Properties predicted by machine learning for materials that may not exist (not simulated directly):

We ran ML-r2SCAN, quasi-harmonic to first order on Mg$_2$ZnNiP$_2$W$_4$ in Cmcm and found that its mean linear thermal expansion at 300 K by r2SCAN is 8.6 10⁻⁶/K.
When CdS(0001) contacted by HfSn is calculated with ML-DFT (r2SCAN), the interface energy is -0.58 J/m².
When ordered Sr$_2$Al$_{2.5}$In$_{0.5}$ in P4/mmm is calculated with ML-DFT (r2SCAN), the plasma frequency is 4.26 eV.
We ran ML-r2SCAN+rVV10 on ZnAl$_2$GeSb$_4$ in I$\bar{4}$2m (remark: without LO-TO splitting) and found that its top optical phonon is 328 cm⁻¹.
We ran ML-DFT (r2SCAN) on a neutral Sb vacancy in FePb2Sb in P21/m (Sb-rich) and found that its defect formation energy is 1.10 eV.
When Cs$_2$Mg$_4$Ti$_2$O$_9$ in I4/m is calculated with ML-hybrid DFT (HSE06), the estimated band gap is 5.45 eV.
When interstitial Ni in CaSnO3 in R-3 (in the growth that favours it most) is calculated with ML-r2SCAN with HSE06 band edges (remark: further charges may be stable), the formation energy with Fermi level in mid gap is 0.90 eV.
When Fm$\bar{3}$m LiI(100) on top of Pnma BaH$_2$(100) is calculated with ML-r2SCAN+rVV10 with HSE06 band edges, the valence offset (film less substrate) is -0.35 eV.
When a CuZn(110) coating on baddeleyite-structured ZrO$_2$(001) is calculated with ML-r2SCAN+rVV10 (remark: this method failed a lab check), the work of separation is 0.96 J/m².
When AgGa3As2Te2 in P-4m2 is calculated with ML-HSEsol, the static permittivity is 12.2.
We ran ML-r2SCAN+rVV10 on P$\bar{3}$m1 HfS$_2$(0001) on a P$\bar{3}$m1 La$_2$O$_2$Se(0001) substrate (remark: this method failed a lab check) and found that its work of separation is 0.40 J/m².
When Sr$_3$Hf$_2$Sn$_4$Bi$_6$ in Cm is calculated with ML-r2SCAN+rVV10, the energy of formation is -0.46 eV per atom.